Ba2SnPAs (space group P-421m) | ML-r2SCAN+rVV10 | 66 component of the elastic stiffness tensor in Voigt notation 19.0 GPa